Estimates for ideal, clean interfaces

[ML-estimated r²SCAN+rVV10] Zr5Te6(11-20) (P-3m1)/SrZrO3(110) (Pm-3m) interface (remark: this method failed a lab check: work of separation): work of separation W_sep = 1.67 J/m²
[ML-estimated r²SCAN+rVV10] Ta2C(01−12) (anti-CdI2 structure) covered by W(110) (remark: this method has passed no lab check, and failed one on pairs that react): work of separation W_sep = 4.33 J/m²
[ML-estimated r²SCAN+rVV10] ScNi2(111) (Fd-3m)/YB4(100) (P4/mbm) interface: work of separation W_sep = 3.4 J/m²
[ML-estimated r²SCAN+rVV10] CaGa2As2(11-20) (R-3m)/SnS(100) (Pnma) interface: work of separation W_sep = 0.46 J/m²
[ML-estimated r²SCAN+rVV10] TaP(101) (I41md)/RbErO2(0001) (R-3m) interface (remark: this method failed a lab check: work of separation): work of separation W_sep = 0.61 J/m²
[ML-estimated r²SCAN+rVV10] NbSb2(20-1) (C2/m)/Ni2Si(100) (Pnma) interface: work of separation W_sep = 2.58 J/m²
[ML-estimated r²SCAN+rVV10] Im-3m V(100) on I-42d CdSnAs2(110) (remark: this method failed a lab check: work of separation): work of separation W_sep = 2.86 J/m²
[ML-estimated r²SCAN+rVV10] Pmmn RuB2(001) on Fm-3m Al(100): work of separation W_sep = 3.93 J/m²
[ML-estimated r²SCAN+rVV10] CoAl(110) (Pm-3m)/PtIn2(111) (Fm-3m) interface: work of separation W_sep = 2.21 J/m²
[ML-estimated r²SCAN+rVV10] Pt3Sn(111) on WO2(100) (tugarinovite structure) (remark: this method has passed no lab check, and failed one on pairs that react): work of separation W_sep = 1.9 J/m²
[ML-estimated r²SCAN+rVV10] CuSbS2(001) (Pnma)/PbF2(111) (Fm-3m) interface: work of separation W_sep = 0.36 J/m²
[ML-estimated r²SCAN+rVV10] Al(100) (Fm-3m)/ScB12(100) (Fm-3m) interface: work of separation W_sep = 2.7 J/m²
[ML-estimated r²SCAN+rVV10] TaP(103) (I41md)/IrF3(10-14) (R-3c) interface (remark: this method failed a lab check: work of separation): work of separation W_sep = 2.6 J/m²
[ML-estimated r²SCAN+rVV10] Ta2AlC(0001) (P63/mmc)/La2O3(01-11) (P-3m1) interface (remark: this method failed a lab check: work of separation): work of separation W_sep = 1.8 J/m²
[ML-estimated r²SCAN+rVV10] Pt(100) (Fm-3m)/K2PtCl6(111) (Fm-3m) interface (remark: this method failed a lab check: work of separation): work of separation W_sep = 0.88 J/m²
[ML-estimated r²SCAN+rVV10] ZrIr3(111) (Pm-3m)/ZnWO4(110) (P2/c) interface (remark: this method failed a lab check: work of separation): work of separation W_sep = 1.91 J/m²
[ML-estimated r²SCAN+rVV10] YSb(100) (Fm-3m)/LaCu2(10-11) (P6/mmm) interface: work of separation W_sep = 1.42 J/m²
[ML-estimated r²SCAN+rVV10] SrPd2(110) (Fd-3m)/Th3Sb4(110) (I-43d) interface (remark: this method failed a lab check: work of separation): work of separation W_sep = 2.24 J/m²
[ML-estimated r²SCAN+rVV10] LaZn5(10-10) (P6/mmm)/Ti(10-10) (P63/mmc) interface: work of separation W_sep = 3.29 J/m²
[ML-estimated r²SCAN+rVV10] Ta2C(0001) (P-3m1)/La2O2Te(103) (I4/mmm) interface (remark: this method failed a lab check: work of separation): work of separation W_sep = 1.74 J/m²
[ML-estimated r²SCAN+rVV10] ZrO2(110) (polar orthorhombic hafnia structure) covered by Pb(111) (remark: this method failed a lab check: a work of adhesion's change between two substrates): work of separation W_sep = 0.64 J/m²
[ML-estimated r²SCAN+rVV10] LiTl(111) (Pm-3m)/Pt(110) (Fm-3m) interface: work of separation W_sep = 3.52 J/m²
[ML-estimated r²SCAN+rVV10] YSi2(103) (I41/amd)/Si(100) (Fd-3m) interface (remark: this method failed a lab check: work of separation): work of separation W_sep = 1.81 J/m²
[ML-estimated r²SCAN+rVV10] Pt2Ge3(100) (Pnma)/YB2(10-10) (P6/mmm) interface: work of separation W_sep = 3.54 J/m²